1. AgCuSiTe3 (Cc, #9), (13-3) facet, from the bulk band edges: ML-r²SCAN+rVV10 ionization energy 4.85 eV
2. CsLi3PtO4 (P-1, #2), (010) facet, from the bulk band edges: ML-DFT-r2SCAN ionization energy 2.56 eV
3. Cs2CaV2O7 (P2_1/c, #14), (100) facet, from the bulk band edges: ML-DFT-r2SCAN ionization energy 5.22 eV
4. BaSe2O7 (P-1, #2), (001) facet, from the bulk band edges: ML-DFT-HSE06 ionization energy 9.10 eV
5. TiGaGe6IrRu3 (P-1), (10-1) surface, from the bulk band edges: ML-DFT-r2SCAN ionization energy 4.38 eV
6. Mg3Te2S (Cc, #9), (001) facet, from the bulk band edges: ML-r²SCAN+rVV10 ionization energy 6.39 eV
7. Sr3AlHfTaO9 (P3m1, #156), (11-20) facet, from the bulk band edges: ML-DFT-HSE06 ionization energy 7.24 eV
8. HoLiO2 (R-3m, #166), (01-12) facet, from the bulk band edges: ML-DFT-r2SCAN (remark: 4f levels left out) ionization energy 5.34 eV
9. ZnTa2N4 (Cmcm, #63), (001) facet, from the bulk band edges: ML-DFT-r2SCAN ionization energy 5.79 eV
10. In2SiTe (I-42d), (213) surface, from the bulk band edges: ML-r²SCAN+rVV10 ionization energy 4.90 eV
11. AlAs (F-43m, #216), (110) facet, from the bulk band edges: ML-DFT-HSE06 ionization energy 5.78 eV
12. Sr2MnTa2O8 (C2/c, #15), (20-1) facet, from the bulk band edges: ML-DFT-HSE06 ionization energy 4.56 eV